# Values estimated by a neural network for known or invented materials (not calculations)

crystal	functional	remark	n-type Schottky barrier height [eV]
Cr(110)/monolayer MoS₂ contact	ML-r2SCAN+rVV10 with HSE06 band edges	this method failed a lab check	0.85
monolayer phosphorene on Rh(110)	ML-r2SCAN+rVV10 with HSE06 band edges	this method failed a lab check	0.62
NiTe₂/monolayer ZrS₃ contact	ML-r2SCAN+rVV10 with HSE06 band edges	this method failed a lab check	0.19
Ca₂N/monolayer GaSe contact	ML-r2SCAN+rVV10 with HSE06 band edges	this method failed a lab check	0.59
TiS₂/monolayer ZrNCl contact	ML-r2SCAN+rVV10 with HSE06 band edges	this method failed a lab check	1.37
monolayer SnS2 on TiS2	ML-r2SCAN+rVV10 with HSE06 band edges	this method failed a lab check	0.89
monolayer PbI2 on Pb(111)	ML-r2SCAN+rVV10 with HSE06 band edges	this method failed a lab check	-0.30
TaS₂/monolayer ZrNCl contact	ML-r2SCAN+rVV10 with HSE06 band edges	this method failed a lab check	1.51
Fe(100)/monolayer α-In₂Se₃ (octahedral In down) contact	ML-r2SCAN+rVV10 with HSE06 band edges	this method failed a lab check	0.00
TiSe₂/monolayer MoTe₂ contact	ML-r2SCAN+rVV10 with HSE06 band edges	this method failed a lab check	1.38
W(110)/monolayer GeSe contact	ML-r2SCAN+rVV10 with HSE06 band edges	this method failed a lab check	0.96
Ir(111)/monolayer Bi₂Se₃ contact	ML-r2SCAN+rVV10 with HSE06 band edges	this method failed a lab check	-0.64
PdBi₂/monolayer MoSSe (S side down) contact	ML-r2SCAN+rVV10 with HSE06 band edges	this method failed a lab check	0.19
monolayer BiOBr on Ta(110)	ML-r2SCAN+rVV10 with HSE06 band edges	this method failed a lab check	-0.63
Ta(110)/monolayer h-BN contact	ML-r2SCAN+rVV10 with HSE06 band edges	this method failed a lab check	3.16
AuIn₂(111)/monolayer GaSe contact	ML-r2SCAN+rVV10 with HSE06 band edges	this method failed a lab check	0.77
Fe(100)/monolayer GaTe contact	ML-r2SCAN+rVV10 with HSE06 band edges	this method failed a lab check	0.70
Cd(0001)/monolayer ZrSe₂ contact	ML-r2SCAN+rVV10 with HSE06 band edges	this method failed a lab check	0.21
monolayer α-In2Se3 (octahedral In down) on Y(10-10)	ML-r2SCAN+rVV10 with HSE06 band edges	this method failed a lab check	0.03
Rh(111)/monolayer SnS contact	ML-r2SCAN+rVV10 with HSE06 band edges	this method failed a lab check	0.78
Pt(100)/monolayer BiOI contact	ML-r2SCAN+rVV10 with HSE06 band edges	this method failed a lab check	-0.25
In(001)/monolayer α-In₂Se₃ (octahedral In down) contact	ML-r2SCAN+rVV10 with HSE06 band edges	this method failed a lab check	-0.53
ZrSiTe/monolayer BiOCl contact	ML-r2SCAN+rVV10 with HSE06 band edges	this method failed a lab check	0.21
TiN(100)/monolayer h-BN contact	ML-r2SCAN+rVV10 with HSE06 band edges	this method failed a lab check	1.30
monolayer InSe on Pb(100)	ML-r2SCAN+rVV10 with HSE06 band edges	this method failed a lab check	0.14
Ir(110)/monolayer PdSe₂ contact	ML-r2SCAN+rVV10 with HSE06 band edges	this method failed a lab check	1.04
RhTe₂/monolayer MoSe₂ contact	ML-r2SCAN+rVV10 with HSE06 band edges	this method failed a lab check	0.99
IrTe₂/monolayer PdSe₂ contact	ML-r2SCAN+rVV10 with HSE06 band edges	this method failed a lab check	1.21
monolayer α-In2Se3 (octahedral In down) on In(101)	ML-r2SCAN+rVV10 with HSE06 band edges	this method failed a lab check	-0.55
Ga(010)/monolayer BiOCl contact	ML-r2SCAN+rVV10 with HSE06 band edges	this method failed a lab check	-0.19
VN(100)/monolayer ZrS₂ contact	ML-r2SCAN+rVV10 with HSE06 band edges	this method failed a lab check	0.31
Co(0001)/monolayer MoSi₂N₄ contact	ML-r2SCAN+rVV10 with HSE06 band edges	this method failed a lab check	0.40